At the ML-r²SCAN+rVV10 with HSE06 band edges level, HfSiS(001) [P4/nmm]/HfSe$_3$(001) [P2$_1$/m] (remark: this method failed a lab check) shows an electron injection barrier of 0.19 eV.